| compound | space group | functional | worst-axis resistivity scaling figure of merit ρ$_0$ × λ [×10⁻¹⁶ Ω m²] |
|---|---|---|---|
| YNb44Cr3C32 | P2/m | ML-DFT-r2SCAN | 42 |